Surrogate-model predictions

α-quartz SiO2, single F atom replacing O as a nearest neighbour of a single Fe interstitial
functional: surrogate HSE06
neutral-state association energy: 1.59 eV